# Surrogate-model predictions

When glassy CoTaGa (atomic ratio Co:Ta:Ga = 83:11:6) is calculated with ML-r2SCAN (remark: a learned potential made the glass), the density ρ is 10.28 g/cc.

We ran ML-HSEsol on rubidium magnesium cadmium iodide (Rb24MgCd7I40) (space group I-4m2, no. 119) and found that its formation energy per atom is -1.35 eV/atom.

We ran ML-r2SCAN on a stack with a mixed oxide of beryllium (50%) and vanadium (50%) between amorphous SiO2 and amorphous HfO2 at a coverage of 3.6×10¹⁴ cations/cm² (remark: a learned potential made the glass; this method failed a lab check; the HfO2 is largely crystalline) and found that its Vt shift is -0.007 V.

When scandium lead bromide (Sc2Pb3Br) (space group Cmcm, no. 63) is calculated with ML-r2SCAN+rVV10, the formation energy per atom is -0.66 eV/atom.

When O vacancy in NdTaO4 (space group Pbca) is calculated with ML-DD-RSH-CAM (remark: further charges may be stable; 4f levels left out), the (+/0) charge transition level above the VBM is 4.90 eV.

We ran ML-r2SCAN on Si–Y–O–N glass (25.6 at.% Si, 11.5 at.% Y, 51.5 at.% O and 11.3 at.% N) (remark: a learned potential made the glass) and found that its estimated bandgap with tail states is 3.85 eV.

We ran ML-r2SCAN+rVV10 on Hf–Y–O glass (31.9 at.% Hf, 1.7 at.% Y and 66.4 at.% O) (remark: a learned potential made the glass) and found that its density ρ is 9.34 g/cc.

When the (10-10) surface of Zr4C3Bi (space group P63/mmc) is calculated with ML-r2SCAN, the work function φ is 3.49 eV.

When potassium cobalt chloride (K3CoCl5) (space group Pnma, no. 62) is calculated with ML-r2SCAN+U+rVV10, the valence-band hole effective mass is 12.5 m_0.

When boron subarsenide (10-11) (R-3m) covered by yttrium disilicide (11-20) (P6/mmm) is calculated with ML-r2SCAN+rVV10 with HSE06 band edges (remark: this method failed a lab check), the n-SBH is 1.49 eV.

When Pt3Sn(111) on a zirconium carbide (001) substrate is calculated with ML-r2SCAN+rVV10 (remark: this method failed a lab check), the work of separation (WoS) is 2.67 J/m^2.

When the (221) surface of titanium gallium carbide (Ti3GaC) (space group Pm-3m, no. 221) is calculated with ML-r2SCAN, the work function φ is 3.73 eV.

We ran ML-r2SCAN+rVV10 on Ga4SiSb2Se (space group I-42m, no. 121) and found that its estimated band-gap energy is 0.60 eV.

We ran ML-r2SCAN+rVV10 on AgZn2AlTe4 (space group P63/mmc) (remark: without LO-TO splitting) and found that its highest phonon wavenumber at q = 0 (without LO–TO splitting) is 323 cm⁻¹.

We ran ML-r2SCAN on the (110) surface of Si2YGa (space group Fm-3m, no. 225) and found that its E_surf is 0.64 J/m^2.

We ran ML-r2SCAN+rVV10 on Mg4Tl5Cd6Ag5Se20 (space group Pmn21, no. 31) and found that its formation energy per atom is -0.61 eV/atom.

We ran ML-r2SCANh on MgAl2GeN4 (space group P63, no. 173) and found that its static dielectric constant ε0 is 8.1.

When the Cu host with Sr solute at T = 400 K is calculated with ML-r2SCAN, the free energy of solute segregation to grain boundaries is -2.00 eV.

We ran ML-r2SCAN+rVV10 on silicon(110) (Fd-3m) covered by lanthanum oxyfluoride (100) (P4/nmm) (remark: this method failed a lab check) and found that its work of interfacial separation is 1.49 J/m^2.

When Ba4AlSbRh2O12 (space group Cm, no. 8) is calculated with ML-r2SCAN, the static dielectric constant ε0 is 22.3.

We ran ML-r2SCAN on La2W2Si2C (space group Pmmn, no. 59) and found that its mean linear CTE at 300 K is 6.6 ×10⁻⁶ K⁻¹.

When the (010) surface of thallium titanium oxide (Tl3TiO4) (space group Pnma, no. 62) is calculated with ML-r2SCAN, the E_surf is 0.20 J/m^2.

When LaInO3/BiScO3 on SrSnO3(001) is calculated with an ML model of a dielectric-dependent hybrid+SOC (remark: this method failed a lab check), the conduction-band edge of the second layer above that of the first layer is -0.80 eV.

We ran an ML model of the study of adsorption in HSE06+D4 (starting from r2SCAN+rVV10's structures) on the (112) surface of cesium magnesium plutonium telluride (CsMgPuTe3) (space group Cmcm, no. 63) and found that its E_ads(S) from HSE06+D4 is -0.41 eV.

We ran ML-r2SCAN+rVV10 on a neutral Te vacancy in GaGeTe (space group R-3m) (Te-rich) and found that its ΔEf is 2.73 eV.

When the Ba-Au-Re-In compound Ba3Au4Re2In2 (space group P-3m1, no. 164) is calculated with ML-r2SCAN, the modulus of elasticity in shear is 16.3 GPa.

We ran ML-r2SCAN on Zn–In–Ga–O glass (39.8 at.% Zn, 6.7 at.% In, 1.4 at.% Ga and 52 at.% O) (remark: a learned potential made the glass) and found that its static dielectric constant is 12.8.

When the Ba-Rh-Ga compound Ba3Rh2Ga4 (space group C2/m, no. 12) is calculated with ML-r2SCAN, the estimated band-gap energy is 0.00 eV.

When the Ti-Nb-Zn compound Ti5Nb5Zn14 (space group P3, no. 143) is calculated with ML-r2SCAN, the Drude plasma frequency is 2.07 eV.

We ran an ML model of a learned potential on amorphous As90La10 oxynitride with 12% N and found that its density ρ is 4.11 g/cc.

When sodium titanium oxide (NaTi2O4) (space group Fd-3m, no. 227) is calculated with ML-HSE06, the estimated band-gap energy is 0.29 eV.

We ran ML-r2SCAN+rVV10, averaged at 300 K on tin molybdenum oxide (Sn3MoO6) (space group C2/c, no. 15) and found that its ⟨mh*⟩ is 2.47 m_0.